formula, space group, case, theory, result
monoclinic La6Co2C, C2/m, (001) surface plane, ML-DFT (r2SCAN), workfunction 2.72 eV
monoclinic Y6Zn9NiPd2, Pm, -, ML-DFT (r2SCAN), bulk modulus K 82 GPa